Neural-network predictions for real and hypothetical materials (not first-principles results):

| compound | functional | remark | ideal work of separation [J/m^2] |
|---|---|---|---|
| cubic CdTe(110)/cubic AlP(110) stack | ML-r2SCAN+rVV10 | this method failed a lab check | 0.48 |
| R-3m KPrS2(0001) on R-3m RbNdO2(10-14) | ML-r2SCAN+rVV10 | this method failed a lab check | 0.44 |
| orthorhombic LaAsTe(001)/cubic KHgF₃(100) stack | ML-r2SCAN+rVV10 | this method failed a lab check | 2.44 |
| P-3m1 SnSe2(0001) on R-3m Bi2Te2S(0001) | ML-r2SCAN+rVV10 | this method failed a lab check | 0.25 |